Machine-learning estimates, not calculations

Task: estimate the estimated r2SCAN+rVV10 result for Fm-3m Al(111) on P63mc MoN(10-11).
Answer: interfacial work of separation 3.09 J/m²

Q: What does estimated r2SCAN+rVV10 give for rock-salt NaI(100) covered by cubic V₃Si(100) (remark: this method failed a lab check: work of separation)?
A: The interfacial work of separation is 0.95 J/m².

Q: What does estimated r2SCAN+rVV10 give for Ni(001)/Sc-terminated ScB₂(11−21) (aluminium diboride type) (remark: this method has passed no lab check, and failed one on pairs that react)?
A: The interfacial work of separation is 3.9 J/m².

Q: What does estimated r2SCAN+rVV10 give for Fm-3m HfN(100) on Pbam Ca2SnO4(010) (remark: this method failed a lab check: work of separation)?
A: The interfacial work of separation is 2.72 J/m².

Q: What does estimated r2SCAN+rVV10 give for Fm-3m BaSe(100) on P-4m2 CdZnTe2(100) [zincblende (110)]?
A: The interfacial work of separation is 0.34 J/m².

Task: estimate the estimated r2SCAN+rVV10 result for orthorhombic PdSe₂(001) covered by Pu2C3-type Y₂C₃(100) (remark: this method failed a lab check: work of separation).
Answer: interfacial work of separation 2.22 J/m²

Q: What does estimated r2SCAN+rVV10 give for pyrochlore Gd₂Ti₂O₇(110) covered by vacancy-ordered double perovskite Cs₂ZrCl₆(110)?
A: The interfacial work of separation is 0.54 J/m².

Q: What does estimated r2SCAN+rVV10 give for Ni(001)/LiYF₄(112) (scheelite type) (remark: this method failed a lab check: a work of adhesion's change between two substrates)?
A: The interfacial work of separation is 0.69 J/m².

Q: What does estimated r2SCAN+rVV10 give for cubic YZn(110) covered by CsCl-type YbIn(110)?
A: The interfacial work of separation is 1.91 J/m².

Q: What does estimated r2SCAN+rVV10 give for orthorhombic MgGeN₂(010) covered by cubic MgAu(110) (remark: this method failed a lab check: work of separation)?
A: The interfacial work of separation is 1.85 J/m².

Q: What does estimated r2SCAN+rVV10 give for P-31c Ti6O(0001) on Pm-3m Cu3Au(111)?
A: The interfacial work of separation is 4.02 J/m².

Q: What does estimated r2SCAN+rVV10 give for I4/mcm CuAl2(211) on Fm-3m HoTe(100)?
A: The interfacial work of separation is 1.4 J/m².

Q: What does estimated r2SCAN+rVV10 give for P63mc MoN(11-20) on Fm-3m PrH2(110)?
A: The interfacial work of separation is 2.51 J/m².

Q: What does estimated r2SCAN+rVV10 give for tetragonal TeO₂(110) covered by rhombohedral SmSI(0001)?
A: The interfacial work of separation is 0.18 J/m².

Task: estimate the estimated r2SCAN+rVV10 result for cubic Lu₂Ti₂O₇(100) covered by tetragonal ZrO₂(001).
Answer: interfacial work of separation 2.13 J/m²

Task: estimate the estimated r2SCAN+rVV10 result for orthorhombic Ni₂Ge(101) covered by hexagonal Ni₃N(0001).
Answer: interfacial work of separation 3.9 J/m²

Task: estimate the estimated r2SCAN+rVV10 result for Fd-3m SrPd2(111) on Fm-3m Co2FeGa(100).
Answer: interfacial work of separation 2.43 J/m²

Q: What does estimated r2SCAN+rVV10 give for tetragonal Sn(101) covered by CsCl-type YbIn(110)?
A: The interfacial work of separation is 1.62 J/m².

Task: estimate the estimated r2SCAN+rVV10 result for Pt(001)/RuB₂(110) (ruthenium diboride type) (remark: this method has passed no lab check, and failed one on pairs that react).
Answer: interfacial work of separation 4.7 J/m²

Task: estimate the estimated r2SCAN+rVV10 result for monoclinic MgMoO₄(010) covered by cubic CaO(100).
Answer: interfacial work of separation 0.48 J/m²

Task: estimate the estimated r2SCAN+rVV10 result for Fm-3m Fe3Al(100) on I-42d MgGeAs2(110) (remark: this method failed a lab check: work of separation).
Answer: interfacial work of separation 2.28 J/m²

Task: estimate the estimated r2SCAN+rVV10 result for tetragonal Sr₄P₂O(101) covered by tetragonal TiAl(110) (remark: this method failed a lab check: work of separation).
Answer: interfacial work of separation 1.18 J/m²

Q: What does estimated r2SCAN+rVV10 give for rhombohedral LaCuO₂(11-20) covered by layered LiNbO₂(0001)?
A: The interfacial work of separation is 1.27 J/m².

Q: What does estimated r2SCAN+rVV10 give for P-62m Pd2Ge(10-10) on I4/mmm TiH2(101)?
A: The interfacial work of separation is 2.15 J/m².

Q: What does estimated r2SCAN+rVV10 give for cubic LiBr(100) covered by bcc Li(100) (remark: this method failed a lab check: work of separation)?
A: The interfacial work of separation is 0.32 J/m².

Q: What does estimated r2SCAN+rVV10 give for Cmcm CaSO4(010) on Pnnm OsSb2(101)?
A: The interfacial work of separation is 0.36 J/m².

Q: What does estimated r2SCAN+rVV10 give for tetragonal K₂PdCl₄(001) covered by hexagonal Zn(0001) (remark: this method failed a lab check: work of separation)?
A: The interfacial work of separation is 0.27 J/m².

Task: estimate the estimated r2SCAN+rVV10 result for rhombohedral CsICl₂(01-12) covered by zinc-blende AlSb(110).
Answer: interfacial work of separation 0.71 J/m²

Task: estimate the estimated r2SCAN+rVV10 result for orthorhombic Sr₃P₄(110) covered by rhombohedral LaCuO₂(01-12).
Answer: interfacial work of separation 1.01 J/m²

Q: What does estimated r2SCAN+rVV10 give for β′-TaRu(110) covered by hexagonal CuS(0001)?
A: The interfacial work of separation is 3.01 J/m².

Q: What does estimated r2SCAN+rVV10 give for orthorhombic Bi₂O₂S(021) covered by zinc-blende BeTe(111)B?
A: The interfacial work of separation is 0.68 J/m².

Q: What does estimated r2SCAN+rVV10 give for monoclinic Te₂O₅(10-1) covered by L10 MnPt(101) (remark: this method failed a lab check: work of separation)?
A: The interfacial work of separation is 2.25 J/m².